compound, symmetry, method, remark, result
Pb dissolved in Pd at 550 K, -, ML-r²SCAN, -, Gibbs energy of GB segregation -0.3 eV
a-Ga0.5Ge0.1Te0.28Se0.12, -, ML-r2SCAN+rVV10, a learned potential made the glass, Young's modulus (Y) 49 GPa
Al0.75Ga0.25As0.6875Sb0.3125–aluminum arsenide heterointerface (substrate: InP(001)), -, ML-HSE06 + spin-orbit coupling, this method failed a lab check, conduction band step from Al0.75Ga0.25As0.6875Sb0.3125 to AlAs -0.3 eV
BaLa3SbSi3O13, P1, ML-r²SCAN, -, incompressibility 85 GPa